Rough figures, taken from calculations and perturbed at random

formula; space group; system; method; remark; result
α-Al2O3; -; vacant Al site and the O monovacancy side by side; approximate HSE06; v_Al can rearrange into a lower defect; defect-pair binding energy for v_Al(-3) + v_O(+2) → v_Al–v_O(-1) 2.98 eV
zinc-blende GaAs; -; Mg_Ga-Si_As complex; approximate HSE06; -; transition level above valence band (-1/-2) 1.16 eV
beta-Ga2O3; C2/m; Li_Ga-H_i pair; approximate HSE06; -; binding energy (positive if they attract) (Li_Ga(-1) + H_i(+1) → Li_Ga–H_i(0)) 1.01 eV
wurtzite GaN; -; nearest-neighbour pair of a single Mg atom replacing Ga and a vacancy left by a missing Ga atom; approximate HSE06; Mg_Ga–v_Ga can rearrange into a lower defect; pair binding energy (Mg_Ga(-1) + v_Ga(-1) → Mg_Ga–v_Ga(-2)) 0.18 eV
2H-WSe2; -; one Re atom in place of a host W atom in the first coordination shell of one H atom in an interstitial position; approximate HSE06; the donor level of Re_W is probably too deep; complex binding energy, Re_W(0) + H_i(+1) → Re_W–H_i(+1) 0.08 eV
β-Si3N4; P63/m; Mg occupying one Si site next to P at a site normally held by Si; approximate HSE06; -; transition level above valence band (-1/-3) 4.53 eV
α-quartz SiO2; -; extra O atom between lattice sites in the first coordination shell of Ge on the Si sublattice; approximate HSE06; -; depth of the +1/0 level below the CBM 6.26 eV
BN; -; 0 state of S interstitial, hexagonal; approximate r2SCAN; -; migration barrier (within the (0 0 1) plane) 0.42 eV
cubic Sc2O3; Ia-3; complex of aluminum on the scandium site and aluminum in place of one scandium atom; approximate HSE06; -; transition level above valence band (+1/0) 1.48 eV
gallium(III) antimonide; -; interstitial vanadium diffusion, q=+1, unpaired electrons: 4; approximate r2SCAN meta-GGA; In r2SCAN, at the lowest form, a mostly filled level lies 0.12 eV above the host's conduction edge, so with that method's gap the defect may not hold this charge there; 3D migration barrier 0.52 eV
wurtzite AlN; -; Ga_Al-V_Al complex; approximate HSE06; "Ga_Al–v_Al can rearrange into a lower defect; v_Al can rearrange into a lower defect"; binding energy (positive if they attract) (Ga_Al(0) + v_Al(-1) → Ga_Al–v_Al(-1)) 0.02 eV
HfO2; Pca21; substitutional silicon on the hafnium sublattice beside a nitrogen atom occupying an oxygen site; approximate HSE06; "N_O–Si_Hf(-6) may not be converged; some electrons of N_O–Si_Hf(-6) may be the host's own"; binding energy (positive if they attract) (N_O(-1) + Si_Hf(-2) + 3 e⁻ → N_O–Si_Hf(-6)) 0.22 eV
diamond cubic Si; -; nearest-neighbour pair of the Pt_Si substitutional defect and In on the Si sublattice; approximate HSE06; -; Fermi-level-dependent binding energy at mid-gap 0.83 eV
LaAlO3; R-3c; migration of interstitial Cr, rhombohedral, charge +2, unpaired electrons: 4; approximate r2SCAN; -; rate-limiting migration barrier (in all three dimensions) 2.15 eV
zircon-type ZrSiO4; -; Y_Zr substitutional defect adjacent to the H_i defect; approximate HSE06; -; binding energy for E_F pinned at the host's own trapped electron's level -0.25 eV
4H-SiC; -; nearest-neighbor pair of a N atom occupying a C site and a Cl_C substitution; approximate HSE06; -; charge-conserving binding energy for Cl_C(-1) + N_C(+1) → Cl_C–N_C(0) 0.43 eV
monoclinic ZrO2; -; 1NN complex of Sr at a site normally held by Zr with the Cl-on-O substitution; approximate HSE06; "Cl_O–Sr_Zr(+1) has rearranged away from the named sites; the host may rearrange around Cl_O–Sr_Zr(+1)"; (+3/+1) level measured from the valence band maximum 0.83 eV
SiGe; -; Mn interstitial [0], ordered zinc-blende, unpaired electrons: 3; approximate HSE06; -; kinetic barrier to long-range diffusion (in all three dimensions) 0.43 eV
cubic In2O3; -; nearest-neighbour configuration of one Mg atom in place of a host In atom and a single N atom replacing O; approximate HSE06; at or just beyond a band edge in HSE06; position of the -1/-2 level above the VBM 2.59 eV
C; -; Sb in interstitial configuration, q = +1, diamond-cubic, unpaired electrons: 2; approximate r2SCAN; "The final single points moved r2SCAN's barrier by +0.16 eV, so it depends on the k-points, or on which electronic state a run finds; If the spin changes on the way, to 0 unpaired electrons, the barrier in r2SCAN could be as low as 5.20 eV; If the spin changes on the way, to 0 unpaired electrons, the barrier in HSE06 could be as low as 5.27 eV"; migration enthalpy (in all three dimensions) 5.7 eV
wurtzite ZnO; P63mc; F substituting for O next to Ga on the Zn site; approximate HSE06; -; binding energy for all-neutral constituents -0.8 eV
Hf0.5Zr0.5O2 in hafnia's polar orthorhombic form, with Hf and Zr in alternate (001) planes; -; +2 state of the Zn interstitial; approximate HSE06; -; migration barrier (along [1 0 0]) 1.52 eV
CdTe; F-43m; migration of interstitial phosphorus, zinc-blende, charge +1; approximate HSE06; At the highest saddle the closed shell isn't the lowest electronic state; rate-limiting migration barrier (in all three dimensions) 1.07 eV
wurtzite BeO; -; F at an O site beside B substituting for Be; approximate HSE06; B_Be–F_O can rearrange into a lower defect; binding energy (positive if they attract) (B_Be(-1) + F_O(-1) → B_Be–F_O(-2)) 1.61 eV